## PtBi₂/Si(111) Schottky contact, with Se segregation
ML-r2SCAN with HSE06 band edges results
remark: this method failed a lab check
electron Schottky barrier: 0.57 eV